# Predictions of a model fitted to DFT for possibly hypothetical materials

At the ML-r2SCAN level, tetragonal V4MnIr5 in P4/mmm shows a product of electrical resistivity ρ and carrier mean free path λ of 8.0 ×10⁻¹⁶ Ω m². At the ML-r2SCAN+rVV10 level, orthorhombic BiTiS3 in Pnma shows a product of electrical resistivity ρ and carrier mean free path λ of 177 ×10⁻¹⁶ Ω m². At the ML-r2SCAN level, monoclinic Co2SbTe3 in Pm shows a product of electrical resistivity ρ and carrier mean free path λ of 30.9 ×10⁻¹⁶ Ω m². According to ML-r2SCAN, CuYbGaF6 in P-31c has a product of electrical resistivity ρ and carrier mean free path λ of 105 ×10⁻¹⁶ Ω m². According to ML-r2SCAN, orthorhombic Ni4Zn3As in Pmmm has a product of electrical resistivity ρ and carrier mean free path λ of 10.9 ×10⁻¹⁶ Ω m². According to ML-r2SCAN+rVV10, monoclinic Ba2AsTe4 in P2_1/m has a product of electrical resistivity ρ and carrier mean free path λ of 55.6 ×10⁻¹⁶ Ω m². At the ML-r2SCAN level, orthorhombic Sr2Ga5Bi in Cmcm shows a product of electrical resistivity ρ and carrier mean free path λ of 33.7 ×10⁻¹⁶ Ω m². At the ML-r2SCAN level, monoclinic La4Mg3Mn2 in P2/m shows a product of electrical resistivity ρ and carrier mean free path λ of 30.4 ×10⁻¹⁶ Ω m². At the ML-r2SCAN+U+rVV10 level, monoclinic Cs3CrCl7 in P2_1/c shows a product of electrical resistivity ρ and carrier mean free path λ of 168 ×10⁻¹⁶ Ω m². According to ML-r2SCAN, tetragonal YPt3Zn4 in P4/mmm has a product of electrical resistivity ρ and carrier mean free path λ of 12.6 ×10⁻¹⁶ Ω m². At the ML-r2SCAN level, Si3Ir2Ga2 in Pmm2 shows a product of electrical resistivity ρ and carrier mean free path λ of 18.6 ×10⁻¹⁶ Ω m². At the ML-r2SCAN level, orthorhombic Ca6IrAu5 in Cmmm shows a product of electrical resistivity ρ and carrier mean free path λ of 12.2 ×10⁻¹⁶ Ω m².